(0 1 0) AgLa2Ni2 surface (space group #65) | ML-r²SCAN | work function Φ: 3.66 eV
a-Ta21.7Ti5.9Si2.1O70.3 | ML-r²SCAN+rVV10 (remark: a learned potential made the glass) | elastic modulus: 93 GPa
amorphous HfO2/Sc3Ti interface | ML-r²SCAN (remark: a learned potential made the glass; this method failed a lab check) | effective workfunction Φ_eff: 3.37 eV
DyO3S (space group #62) | ML-r²SCAN+U | compression modulus: 113 GPa
β-Ga2O3/β-AlGaO3 interface on β-Al0.5In0.25Ga1.25O3(001) | an ML model of a dielectric-dependent hybrid + SOC (remark: this method failed a lab check) | valence band step from β-AlGaO3 to β-Ga2O3: 0.10 eV
AgAuMg (space group #44) | ML-PBEsol + SOC | electron-phonon resistivity at 300 K: 5.2 uOhm cm
CaI2Br4 (space group Imma) | ML-HSEsol | static dielectric constant ε0: 12.1
In0.9375Al0.0625As0.125P0.875/Cd0.5625Mg0.4375Se interface on GaSb(001) | ML-HSE06 + SOC (remark: this method failed a lab check) | valence band step from Cd0.5625Mg0.4375Se to In0.9375Al0.0625As0.125P0.875: 0.88 eV